About these data: all values are estimated by a machine-learned model of the named method and are neither calculated nor measured. Some random noise has been added.

When the H_i defect held at a vacancy with three P on neighbouring lattice sites in germanium is treated with ML-estimated HSE06, the interstitial detachment energy (cost of moving the added interstitial far from the cluster, all species neutral) is 2.37 eV.
With ML-estimated HSE06, the complex binding energy (sum of the two neutral formation energies minus that of the neutral pair) for a complex of Co occupying one Ge site and a single Mg atom replacing Si at nearest-neighbour separation in SiGe, ordered as zinc blende (the real alloy is random) is 0.8 eV.
We consider a vacancy decorated with four Zn on adjacent substitutional sites in germanium with one Mn atom in an interstitial position attached, for which the ML-estimated HSE06 interstitial trapping energy (energy before capture minus energy after, neutral charge states throughout) is 2.1 eV.
When SiGe, ordered as zinc blende (the real alloy is random) containing a single Se atom replacing Ge and Hf at a site normally held by Ge as nearest neighbours (remark: all defects neutral) is treated with ML-estimated HSE06, the binding energy is 1.1 eV.
ML-estimated HSE06 predicts the capture energy (drop in energy on adding one neutral interstitial to the neutral cluster) for the complex formed when interstitial Pd joins a vacancy whose nearest neighbours include four Bi in Ge (Fd-3m) to be 0.5 eV.
According to ML-estimated HSE06, the total cluster binding energy for a vacancy with one As and two In on neighbouring lattice sites in silicon (remark: all defects neutral) equals 5.3 eV.
Method: ML-estimated HSE06; property: defect-defect binding energy; structure: the 1NN complex of substitutional N on the Ge site with Be occupying one Si site in SiGe, ordered as zinc blende (the real alloy is random) (remark: all defects neutral); value: about 2.1 eV.
For substitutional Cd on the Ge site adjacent to an interstitial S atom in Ge (Fd-3m), we find the ML-estimated HSE06 pair binding energy (energy of the isolated neutral defects minus that of the neutral pair) to be about 1.2 eV.
We report the ML-estimated HSE06 attachment energy (one extra neutral interstitial joining a neutral cluster, positive if bound) for Ag at an interstitial site trapped by the Be4V cluster in Ge as 2.9 eV.
According to ML-estimated HSE06, the binding energy (neutral pair relative to its separate neutral parts, positive if bound) for the nearest-neighbour pair of one Nb atom in an interstitial position and an interstitial Cr atom in Ge (Fd-3m) equals about 1.6 eV.
For Fe on the Si sublattice next to a single As atom replacing Ge in SiGe (F-43m), the ML-estimated HSE06 pairing energy (isolated neutral defects minus neutral pair, positive if bound) is about 1.5 eV.
If you need the cluster binding energy (isolated neutral vacancy and dopants minus the neutral cluster) for a complex of one vacancy and one Zn and three S on adjoining lattice sites in germanium, ML-estimated HSE06 gives 7.7 eV.
ML-estimated HSE06 pair binding energy (neutral charge states, negative if unbound) for SiGe with Y substituting for Si sitting right next to a single Ru atom replacing Ge: about 1.7 eV.
For the vacancy-centred N2CV cluster in silicon, the ML-estimated HSE06 full dissociation energy (cost of separating the cluster into a vacancy and individual dopants, all neutral) is 5.23 eV.
